compound  functional  remark  conduction-band offset ΔE_c (barrier for electrons) [eV]
amorphous Ti0.7B0.3O1.59N0.18/InSb insulator-semiconductor interface  ML-r²SCAN with hybrid band edges  a learned potential made the glass; this method failed a lab check  1.89
amorphous Si0.6Er0.4O1.8/GaN insulator-semiconductor interface  ML-r²SCAN with hybrid band edges  a learned potential made the glass; this method failed a lab check; 4f levels left out  3.07
amorphous Ba0.7Si0.3O1.3/Ge insulator-semiconductor interface  ML-r²SCAN with hybrid band edges  a learned potential made the glass; this method failed a lab check  2.61
amorphous Ta0.7La0.3O1.34N0.57 on Ge  ML-r²SCAN with hybrid band edges  a learned potential made the glass; this method failed a lab check  1.52